ML-r²SCAN+rVV10, quasi-harmonic to first order gives NaInTe2 (I4/mcm) a mean linear thermal expansion coefficient at 300 K from r2SCAN of 29 ×10⁻⁶ K⁻¹.

ML-DFT (r2SCAN) gives Na3OsN3 (#63) a mean linear CTE at 300 K of 21 ×10⁻⁶ K⁻¹.

ML-r²SCAN+U predicts that YTiTaO6 (#149) has a mean linear CTE at 300 K of 6 ×10⁻⁶ K⁻¹.

ML-r²SCAN, quasi-harmonic to first order gives HfS (#225) a mean linear thermal expansion coefficient at 300 K from r2SCAN of 12 ×10⁻⁶ K⁻¹.

ML-DFT (r2SCAN) gives Ge3HfO8 (#154) a mean linear CTE at 300 K of 6 ×10⁻⁶ K⁻¹.

ML-r²SCAN, quasi-harmonic to first order gives ZrTi2C (#59) a mean linear thermal expansion coefficient at 300 K from r2SCAN of 6 ×10⁻⁶ K⁻¹.

ML-DFT (r2SCAN) gives Mn3Fe10 (#194) a mean linear CTE at 300 K of 13 ×10⁻⁶ K⁻¹.

ML-r²SCAN, quasi-harmonic to first order gives NbON (#14) a mean linear thermal expansion coefficient at 300 K from r2SCAN of 5 ×10⁻⁶ K⁻¹.

ML-r²SCAN, quasi-harmonic to first order predicts that Cr6FeRu5Rh8 (#225) has a mean linear thermal expansion coefficient at 300 K from r2SCAN of 9 ×10⁻⁶ K⁻¹.

ML-r²SCAN, quasi-harmonic to first order predicts that TiNi2Pt (#63) has a mean linear thermal expansion coefficient at 300 K from r2SCAN of 10 ×10⁻⁶ K⁻¹.

ML-DFT (r2SCAN) gives ScNi3P2 (#12) a mean linear CTE at 300 K of 11 ×10⁻⁶ K⁻¹.

ML-r²SCAN, quasi-harmonic to first order gives Cs2Ba3Mo3Re2O20 (#88) a mean linear thermal expansion coefficient at 300 K from r2SCAN of 17 ×10⁻⁶ K⁻¹.